Sr$_7$Zr(BO$_3$)$_6$ in R$\bar{3}$, no. 148, H$_\text{i}$ defect, in the growth regime where the defect forms most readily by ML-r²SCAN with HSE06 band edges (remark: further charges may be stable) => defect formation energy at mid-gap 1.32 eV
Cs$_2$Li$_3$Mn$_3$AgTe$_6$ in P$\bar{1}$, no. 2 by ML-r²SCAN+rVV10 => effective hole mass 2.14 m₀
face-centered cubic Pd, isolated Zn solute atom by ML-r²SCAN => ΔH$_{sol}$ (elemental solute reference) -1.49 eV
amorphous B oxynitride with 67% N by ML-r²SCAN+rVV10 (remark: a learned potential made the glass) => Young's modulus 120 GPa
amorphous Sb$_{35}$Ge$_{13}$S$_{52}$ by ML-r²SCAN+D3 (remark: a learned potential made the glass) => formation energy -0.17 eV per atom
K2RbLi3H10Rh2 in Cmcm by ML-r²SCAN (remark: without LO-TO splitting) => ω$_{max}$(Γ) 1994 cm-1
K2TiCr3Sn3O7 in P213, neutral O vacancy, O-rich by ML-r²SCAN => formation energy E$_f$ 4.94 eV
BaFeNiAs2 in I-4m2 by ML-PBEsol => electron-phonon resistivity at 300 K 79 μΩ cm
amorphous 41.5Al$_2$O$_3$-28Ta$_2$O$_5$-30.5SiO$_2$ (mol%) by ML-HSE06 (remark: a learned potential made the glass) => estimated electronic band gap taking tail states into account 4.95 eV
ScPtSi in Pnma, no. 62, (010)-oriented surface by an ML model of the study of adsorption in HSE06 (starting from r²SCAN's structures) => adsorption energy E$_{ads}$ of H at the HSE06 level -0.75 eV
Cs$_2$P$_3$ in Fmmm, no. 69, (133)-oriented surface by ML-r²SCAN+rVV10 => ionization potential 2.58 eV
amorphous Fe67B15Zr18 by ML-r²SCAN (remark: a learned potential made the glass) => formation energy 0.00 eV per atom
HfFe2O in Cmmm by ML-r²SCAN+rVV10 => modulus of rigidity (G) 86 GPa
Si$_{0.96875}$Sn$_{0.03125}$/ZnTe heterostructure, (001) orientation, at the in-plane lattice constant of InP by ML-HSE06 + SOC (remark: this method failed a lab check) => valence band offset ΔE$_v$ (positive if lower in ZnTe) 0.03 eV
Ac2BiO2 in Cmcm, (130) surface by ML-r²SCAN+rVV10 => surface energy γ 0.85 J m-2
MnIr(112) (P4/mmm) on a Na$_3$As(10$\bar{1}$0) (P6$_3$/mmc) substrate, lattice match 2 by ML-r²SCAN+rVV10 with HSE06 band edges (remark: this method failed a lab check) => Φ$_{Bn}$ -0.28 eV
HfSn$_2$F$_8$ in C2/m, no. 12 by ML-r²SCAN and r²SCAN+rVV10 => ε(0) 12.8
Pt4Fe4Sc in I4/mmm, (301) surface by an ML model of the study of adsorption in HSE06 (starting from r²SCAN's structures) => OH adsorption energy (HSE06) -1.02 eV
NbIr$_3$/AlSb(001) metal-semiconductor junction by ML-r²SCAN => interface energy 0.75 J m-2
WSe$_2$(0001) (P6$_3$/mmc)/KBr(110) (Fm$\bar{3}$m) interface by ML-r²SCAN+rVV10 with HSE06 band edges => valence band offset ΔE$_v$ (positive if lower in KBr) 1.64 eV
CsBaMoCN4 in P21 by ML-r²SCAN+rVV10 => bulk modulus 50.6 GPa
Cs$_5$RbSiTe$_4$Se in P$\bar{1}$, no. 2 by ML-r²SCAN+rVV10 => κ$_L$ (avg., isotopically pure, 300 K, r2SCAN-BTE) 0.245 W m-1 K-1
Zn(0001)/Sr-terminated SrHfO$_3$(010) by ML-r²SCAN+rVV10 with HSE06 band edges => Φ$_{Bn}$ 2.36 eV
SrHfO$_3$/Sr$_{0.5}$Pb$_{0.5}$SnO$_3$ heterostructure, (001) orientation, at the in-plane lattice constant of LaInO$_3$ by an ML model of a dielectric-dependent hybrid + SOC (remark: this method failed a lab check) => conduction band offset ΔE$_c$ (positive if lower in SrHfO$_3$) -2.36 eV
Y$_2$MgS$_4$ in Cmc2$_1$, no. 36, (100)-oriented surface, from the bulk band edges by ML-HSE06 => ionization potential 6.15 eV
Ba13Zr2Si4O7 in P-62c by ML-r²SCAN (remark: without LO-TO splitting) => ω$_{max}$(Γ) 474 cm-1
Si$_{0.25}$Ge$_{0.75}$/Si$_{0.4375}$Ge$_{0.5625}$ heterostructure, (001) orientation, at the in-plane lattice constant of Ge by ML-HSE06 + SOC (remark: this method failed a lab check) => conduction band offset ΔE$_c$ (positive if lower in Si$_{0.25}$Ge$_{0.75}$) -0.21 eV
AgZn$_2$GaS$_4$ in I$\bar{4}$2m, no. 121, (112)-oriented surface by ML-r²SCAN => surface energy γ 0.57 J m-2
YAgSe2 in Pmma by ML-r²SCAN => effective hole mass 0.54 m₀
Ti2Ga on diamond(001) by ML-r²SCAN with HSE06 band edges (remark: this method failed a lab check) => Φ$_{Bn}$ 3.69 eV
ML WSSe (Se side down)/Tl(10$\bar{1}$0) interface by ML-r²SCAN+rVV10 with HSE06 band edges (remark: this method failed a lab check) => Φ$_{Bn}$ 0.59 eV
Zr6Al8Ga8Cu7 in Fm-3m, Al migration by the interstitial mechanism, path: the easiest by ML-r²SCAN on a learned potential's paths => E$_{mig}$ 1.15 eV